Estimates for ideal, clean interfaces

Pm-3m NbO(110) on I-42d CdSiAs2(101)
functional: estimated r2SCAN+rVV10
remark: this method failed a lab check: work of separation
work of separation: 1.62 J/m2

LaMg3 (100) on a B6O (01-12) substrate
functional: estimated r2SCAN+rVV10
remark: this method failed a lab check: work of separation
work of separation: 3.23 J/m2

P63/mmc Ru(0001) on I4/mcm RbN3(100)
functional: estimated r2SCAN+rVV10
remark: this method failed a lab check: work of separation
work of separation: 0.82 J/m2

CaF2 (111) on a BaMg2P2 (0001) substrate
functional: estimated r2SCAN+rVV10
work of separation: 0.5 J/m2

Tm (0001) on a W2C (010) substrate
functional: estimated r2SCAN+rVV10
work of separation: 4.44 J/m2

Hf5Te4 (110) on a Ru (0001) substrate
functional: estimated r2SCAN+rVV10
work of separation: 2.5 J/m2

SnSe (100) (Pnma) on a Ca2Nb2O7 (110) substrate
functional: estimated r2SCAN+rVV10
work of separation: 0.33 J/m2

Pm-3m MgAg(100) on P21/c HfO2(11-1)
functional: estimated r2SCAN+rVV10
remark: this method failed a lab check: work of separation
work of separation: 1.25 J/m2